# Learned estimates of DFT results for real and hypothetical materials (not calculations)

We ran ML-DFT (r2SCAN) on the (101) surface plane of Cu₂PbSTe₂ (Imm2) and found that its surface energy σ is 0.24 J m-2.
When the (01-11) surface of La6TiGe2S14 (P3) is calculated with ML-r2SCAN+rVV10, the surface energy σ is 0.79 J m-2.
We ran ML-r2SCAN+rVV10 on AsBaCaMgSb (Cmc2₁) and found that its E_f is -1.22 eV/atom.
We ran ML-hybrid DFT (HSE06) on BaHfAlP3 (Cmcm) and found that its predicted bandgap energy is 0.00 eV.
When a cubic GaSb(100)/monoclinic La₂Si₂O₇(001) junction is calculated with ML-r2SCAN+rVV10 with HSE06 band edges, the VBM of GaSb relative to La₂Si₂O₇ is 4.24 eV.
When the (100) surface of NaNdAu4 (F-43m) is calculated with ML-r2SCAN+rVV10, the surface energy σ is 1.09 J m-2.
We ran ML-DFT (r2SCAN) on ordered CsSr₀.₅Ca₀.₅Sb (P-4m2) and found that its bulk modulus is 17.7 GPa.
We ran ML-hybrid DFT (HSE06) on Cr₄Fe₄MoO₁₄ (C2/c) (remark: without LO-TO splitting) and found that its ω_max(Γ) is 739 cm-1.
We ran ML-r2SCAN+rVV10 on CdH₁₀N₂Ni₁₁O₅ (P-1) and found that its CBM effective mass is 2.57 m_0.
We ran ML-r2SCAN+rVV10 on Si36H30As2N2O4Pd (P-1) and found that its hole effective mass is 3.3 m_0.
When the Nb₂CS₂–1L-MoTe₂ interface is calculated with ML-r2SCAN+rVV10, the rigid work of separation is 0.36 J m-2.
We ran ML-DFT (r2SCAN) on the Pt host with C solute at T = 400 K and found that its grain boundary segregation free energy is -0.40 eV.